# ML estimates for possibly hypothetical materials (not simulated directly)

| Compound | Space group | Case | Method | Remark | Result |
|---|---|---|---|---|---|
| HgCdP4 | Pc, no. 7 | Mg(Hg) center | ML-hybrid DFT (HSE06) | further charges may be stable | ε(0/1-) − E_v 2.09 eV |
| Ni9Pt2C8 (0001) | R-3m, no. 166 | - | ML-DFT (r2SCAN) | - | E_ads(F) from r2SCAN 0.26 eV |
| C2/m Gd3BiO3(100) on Fm-3m CaSe(100) | - | - | ML-r2SCAN+rVV10 | this method failed a lab check | ideal work of separation 0.80 J m-2 |
| PuRhGa | P-62m, no. 189 | - | ML-DFT (r2SCAN) | - | bulk elastic modulus 113 GPa |
| MgZrS3 | R-3, no. 148 | neutral V(S) center, S-rich chemical potentials | ML-r2SCAN+rVV10 | - | formation energy E_f 4.20 eV |
| amorphous SiO2/HfO2 with an oxide layer of 75% In and 25% Be | - | - | ML-DFT (r2SCAN) | a learned potential made the glass; this method failed a lab check; the HfO2 is largely crystalline | shift in threshold voltage -0.110 V |
| Ga2AsP channel with an a-Hf0.9Al0.1O1.19N0.51 dielectric | - | - | ML-r2SCAN with hybrid band edges | a learned potential made the glass; this method failed a lab check | electron injection barrier 1.08 eV |
| Ca3Mn2Si3O12 | I41/a, no. 88 | - | ML-r2SCAN+U and PBEsol+U | - | static dielectric constant 11.7 |